Estimates, from a fitted model

# ML-estimated atomic volume Ω [Å³]; ML-estimated enthalpy of formation from the elements [eV/atom]
KLi2NpO2 is 15.75, -1.94
CrO3U2 is 13.90, -2.77
U3NiSn3Se4 is 23.3, -0.99
Ac2Cs2Pd is 48.5, -0.23
N8Th3 is 14.48, -1.10
K6PtS25U5V2 is 25.6, -1.29
Ba2O6SrU is 17.15, -3.37
Br6K2Po is 35.0, -1.20
Er2Po17 is 35.4, -0.23
H6NO8P2Se2U is 12.83, -1.61
F6SrTh is 14.21, -4.33
SnTaU is 22.5, -0.26
Br3O8Th is 16.48, -0.85
HO6ReTh is 13.67, -2.37
Br3S8Th is 27.5, -0.63